Estimated by a model fitted to DFT

compound & functional & remark & ideal work of separation (W_sep) [J/m²] \\
\hline
Fm-3m KBr(110) on F-43m HfPdSn(110) & ML-r2SCAN+rVV10 & - & 0.92 \\
orthorhombic Rb₂PtS₂(011) on top of rhombohedral CaSnO₃(011̄2) & ML-r2SCAN+rVV10 & - & 0.52 \\
tetragonal FePt(001) on top of orthorhombic Ir₂Si(001) & ML-r2SCAN+rVV10 & - & 4.27 \\
cubic LaP(100) on top of hexagonal CdSe(101̄0) & ML-r2SCAN+rVV10 & - & 0.72 \\
monoclinic Cu₂SiS₃(010) on top of orthorhombic AlO₂H(100) & ML-r2SCAN+rVV10 & - & 0.29 \\
cubic MgPd(100) on top of monoclinic HfZrO₄(001) [ferroelectric hafnia (100)] & ML-r2SCAN+rVV10 & this method failed a lab check: work of separation & 1.54 \\
tetragonal MnIr(112) on top of tetragonal AgAlS₂(110) & ML-r2SCAN+rVV10 & this method failed a lab check: work of separation & 2.04 \\
orthorhombic Y₃Ge₄(001) on top of cubic PrH₂(110) & ML-r2SCAN+rVV10 & - & 1.66 \\
Pnma Ir3Si4(100) on Cmcm SrSn(001) & ML-r2SCAN+rVV10 & - & 1.81 \\
hexagonal NbSi₂(0001) on top of TiSi₂(001) (Fddd) & ML-r2SCAN+rVV10 & - & 4.71 \\
rhombohedral RbHoO₂(101̄4) on top of cubic KCl(110) & ML-r2SCAN+rVV10 & - & 0.41 \\
orthorhombic ScGe(111) on top of cubic YB₁₂(100) & ML-r2SCAN+rVV10 & - & 2.76 \\
tetragonal IrO₂(100) on top of cubic Nb₃Pt(110) & ML-r2SCAN+rVV10 & - & 5.56 \\
cubic ScAl₃(111) on top of cubic Pb(100) & ML-r2SCAN+rVV10 & - & 1.31 \\
tetragonal CoPt(001) on top of monoclinic SrGa₄O₇(110) & ML-r2SCAN+rVV10 & this method failed a lab check: work of separation & 1.81 \\
cubic TiIr₃(100) on top of tetragonal WSi₂(110) & ML-r2SCAN+rVV10 & - & 5.45 \\
hexagonal Hf₃Al₃C₅(0001) on top of hexagonal PrBr₃(101̄0) & ML-r2SCAN+rVV10 & this method failed a lab check: work of separation & 0.73 \\
I-42d AgAlS2(101) on F-43m AlP(110) & ML-r2SCAN+rVV10 & - & 0.87 \\
cubic Ir(111) on top of cubic AlAs(110) & ML-r2SCAN+rVV10 & this method failed a lab check: work of separation & 2.82 \\
cubic LaPt₂(110) on top of orthorhombic SrNbO₃(100) & ML-r2SCAN+rVV10 & - & 2.39 \\
hexagonal Ti₃AlC₂(0001) on top of hexagonal BaAgP(0001) & ML-r2SCAN+rVV10 & this method failed a lab check: work of separation & 0.85 \\
hexagonal HfB₂(0001) on top of tetragonal Pt₃Ge(112) & ML-r2SCAN+rVV10 & - & 5.34 \\
cubic Ti₃AlN(100) on top of cubic CdS(110) & ML-r2SCAN+rVV10 & this method failed a lab check: work of separation & 1.78 \\
Im-3m W(110) on P-1 CaGe2O5(100) & ML-r2SCAN+rVV10 & this method failed a lab check: work of separation & 2.15 \\